ML estimates for possibly hypothetical materials

Sr2YCoO5 (space group #4) by ML-r2SCAN+U -> vib. free energy (50 K) 52.0 meV/atom